Predictions of a model fitted to DFT for real and hypothetical materials

Within ML-r2SCAN meta-GGA, hexagonal La6TaTi7Mo7W [P-6m2] is found to have a K0 of 91 GPa.
Within ML-r2SCAN meta-GGA, W2CrMn5B2 [P4/mbm] is found to have a rigidity modulus of 150 GPa.
Within ML-r²SCAN+rVV10 with HSE06 band edges, I4/mmm RbAgO(110) on P-6m2 GaSe(0001) is found to have a VBO (RbAgO − GaSe) of 0.73 eV.
Within ML-r²SCAN+rVV10 with HSE06 band edges, a H-for-O substitution (H_O) in cubic ZnMoO3 [I-43m] (remark: further charges may be stable) is found to have a (0/-) defect level above the top of the valence band of 1.52 eV.
monolayer MoSe2 in contact with Bi(0001) was studied in ML-r²SCAN+rVV10, where its work of adhesion W_adh for rigid separation equals 0.29 J/m2.
a (211)-oriented tetragonal LaMgSb2 surface [P4/nmm] was studied in ML-r2SCAN meta-GGA, where its surface formation energy equals 0.65 J/m2.
A N-for-Si substitution (N_Si) in monoclinic Mg2Si2AsP3 [C2] was studied in ML-DD-RSH-CAM (remark: further charges may be stable), where its (0/-) defect level above the top of the valence band equals 1.45 eV.
Within ML-r²SCAN+rVV10, La30.5P5Sr3.1O61.4 glass (remark: a learned potential made the glass) is found to have an energy of formation of -3.56 eV/atom.